Surrogate-model predictions for materials that may not exist (not first-principles results).

With ML-r2SCAN, we obtain for BaSr7Mn8Pt16O48 (P-1) (at 300 K) a median free path (heat carriers) of 51 nm.
Calculations on MgAg$_4$Zn$_2$In$_2$ (#12) with ML-r2SCAN yield a rms Fermi velocity of 11.2 ×10⁵ m/s.
Calculations on Zr6ZnC3 (Pbam) with ML-r2SCAN yield a universal anisotropy index of 0.270.
Calculations on Hf$_2$N$_2$Se (#71) with ML-r2SCAN shifted to the HSE06 gap yield a refractive index at 589 nm (along c) of 2.61.
Calculations on YRu$_4$As$_{12}$ (#204) with ML-r2SCAN yield an elastic constant (C44) of 72.1 GPa.
Calculations on ordered TaBr$_{3.75}$Cl$_{1.25}$ (#10) with ML-r2SCAN+rVV10 shifted to the HSE06 gap yield a Abbe number of 8.6.
Calculations on N$_{\mathrm{Te}}$ in Gd$_2$S$_2$Te (#139) (at the allowed chemical potentials that minimize its formation energy) with ML-r2SCAN with HSE06 band edges (remark: further charges may be stable) yield a formation energy with Fermi level at valence band top (charge -1) of 3.51 eV.
With ML-r2SCAN, we obtain for ZrIr$_4$Nb$_5$ (#123) an interband ε2 (1.5 eV) of 18.3.
Calculations on the InGaAs (In content 68.75%)–In$_{0.1875}$Al$_{0.25}$Ga$_{0.5625}$As$_{0.3125}$Sb$_{0.6875}$ heterointerface, coherently strained to (001)-oriented AlAs$_{0.25}$Sb$_{0.75}$ with ML-HSE06+SOC yield an estimated first layer's gap of 0.304 eV.
Calculations on Na$_2$HfS$_3$ (#64) with ML-r2SCAN+SOC yield a conduction spin splitting of 0.0 meV.
Calculations on BaAgZn$_3$ (#63) with ML-r2SCAN yield a hydrostatic bulk modulus of 47 GPa.
With ML-r2SCAN+rVV10, we obtain for Na$_3$AcBr$_6$ (#163) a widest phonon gap of 10 cm-1.